ML-r²SCAN predicts that La5Pt2Sb (space group Amm2) has a shear modulus of 18.0 GPa.
ML-r2SCAN with HSE06 band edges gives C_P in Ag3Sn2Ge3P6 (space group I-43m) (remark: further charges may be stable) a (0/1-) charge transition level above the VBM of 0.02 eV.
ML-r²SCAN predicts that CsC2O2 (space group P21/c) has an estimated bandgap energy of 3.30 eV.
ML-HSE gives a-(SiO2)0.773(Al2O3)0.227 (remark: a learned potential made the glass) an estimated electronic band gap taking tail states into account of 5.86 eV.
ML-r²SCAN gives a-(La2O3)0.63(Lu2O3)0.37 (remark: a learned potential made the glass) a zero-frequency dielectric constant of 22.0.
ML-r²SCAN gives PtZn3(310) (space group Pm-3n) a surface energy σ of 1.29 J m-2.
ML-r²SCAN predicts that amorphous SiO2/HfO2 with an oxide layer of 75% Ti and 25% U (remark: a learned potential made the glass; this method failed a lab check; the HfO2 is largely crystalline) has a threshold voltage shift of -0.181 V.
ML-HSE predicts that a-(Sc2O3)0.297(Al2O3)0.266(SiO2)0.438 (remark: a learned potential made the glass) has an estimated electronic band gap taking tail states into account of 5.47 eV.